Surrogate-model predictions

According to ML-r2SCAN+rVV10, the CuAu(001) (P4/mmm)/ZrRh3(100) (Pm-3m) interface has a separation work of 3.95 J/m2.